Machine-learning estimates, not calculations

We ran surrogate HSE06 on Ti on interstitial sites in the 0 charge state in germanium and found that its energy barrier for diffusion (excluding formation) is 1.22 eV.

We ran surrogate r2SCAN on Te migration by the interstitial mechanism in ZnO [P63mc] (wurtzite, charge +6) and found that its migration enthalpy is 2.56 eV.

We ran estimated r2SCAN on Zr(i) carrying total charge +4 in zinc-blende GaP and found that its migration enthalpy is 2.33 eV.

When interstitially diffusing Mn, q = +3 in bixbyite Sc2O3 is calculated with ML-estimated HSE06, the kinetic barrier to long-range diffusion is 1.73 eV.